Output of a DFT surrogate

BiF$_3$(010) (Pnma) on top of Cu$_2$ZnSnS$_4$(100) (I$\bar{4}$) was studied in ML-r²SCAN+rVV10 with HSE06 band edges, where its valence offset (film less substrate) equals -3.6 eV.
Ge$_{18}$S$_{75}$Sb$_7$ glass was studied in an ML model of a learned potential, where its density equals 2.6 g/cm³.
Within ML-r²SCAN+rVV10 with HSE06 band edges, Sc$_3$InN(110) (Pm$\bar{3}$m)/ScPO$_4$(110) (I4$_1$/amd) (remark: this method failed a lab check) is found to have an electron barrier of 1.2 eV.
tetragonal GaNi$_7$Tc$_2$ in I4/mmm was studied in ML-r2SCAN, where its plasma frequency equals 3.3 eV.
Within ML-r2SCAN, Ti2Be2Ga10FeCo3 in Cm is found to have a plasma frequency of 2.3 eV.
Mo$_3$Ge/AlP(110) was studied in ML-r²SCAN with HSE06 band edges (remark: this method failed a lab check), where its electron barrier equals 0.7 eV.
Within ML-r²SCAN+rVV10, ReHfKSO5 (0 0 1) in #12 is found to have an ionization potential of 5.1 eV.
YInO3/PbSnO3 on PbSnO3(001) was studied in an ML model of a dielectric-dependent hybrid + SOC (remark: this method failed a lab check), where its electron barrier from the first layer into the second equals -1.2 eV.
Within ML-r²SCAN with HSE06 band edges, the point defect Pb$_{Y}$ in cubic NY in Fm$\bar{3}$m (in the growth environment that most promotes this defect) (remark: further charges may be stable) is found to have a formation energy with Fermi level in mid gap of 2.7 eV.
Ti(10$\bar{1}$1) (P6$_3$/mmc)/Th$_2$N$_2$Te(103) (I4/mmm) was studied in ML-r²SCAN+rVV10 with HSE06 band edges (remark: this method failed a lab check), where its electron barrier equals 0.4 eV.
A (010) slab of orthorhombic NiSb$_2$Ti in Cmcm was studied in ML-r2SCAN, where its surface energy equals 0.4 J/m².
Within ML-HSE06 on a learned potential's paths, V$_{Gd}$ migration in monoclinic FeGdIrO$_{12}$Ta$_3$ in C2/c (ion charge: 3, path: the easiest) is found to have a migration barrier of 3.3 eV.
Cd(0001) on Ca-ended CaZrO3(010) (orthorhombic perovskite structure) was studied in ML-r²SCAN+rVV10 (remark: this method failed a lab check), where its work of separation equals 0.7 J/m².
Within ML-r2SCAN, a-SiO$_2$/a-HfO$_2$ (oxide layer: 50% Li + 50% Th) (remark: a learned potential made the glass; this method failed a lab check; the HfO2 is largely crystalline) is found to have a threshold shift of -0.70 V.
The point defect C$_{O}$ in orthorhombic MoO$_6$Y$_2$ in P2$_1$2$_1$2$_1$ was studied in ML-r²SCAN with HSE06 band edges (remark: further charges may be stable), where its transition level above valence band (0/-1) equals 3.2 eV.
The point defect Nb$_{Ta}$ in fergusonite HoO$_4$Ta in C2/c was studied in ML-r²SCAN with HSE06 band edges (remark: further charges may be stable; 4f levels left out), where its transition level above valence band (0/-1) equals 4.7 eV.